Q: What does ML-r2SCAN+rVV10 with HSE06 band edges give for Fm-3m HoAs(100) on P-3m1 Rb2PtC2(11-20), fit 2 (remark: this method failed a lab check; 4f levels left out)?
A: The electron barrier height is 0.82 eV.

Task: estimate the ML-HSE06 result for Ni8Yb2SO13 [No. 31].
Answer: predicted band gap Eg 1.55 eV